Machine-learning estimates, not calculations

estimated HSE06 gives Hf migration by the vacancy mechanism in YOF (R-3m) (rhombohedral, on Y's site, paired with a vacancy of Y, charge -2) a migration barrier of 3.16 eV.
estimated r2SCAN predicts that Cr migration by the interstitial mechanism in CaF2 (Fm-3m) (fluorite-type, charge +3) has a migration barrier of 2.36 eV.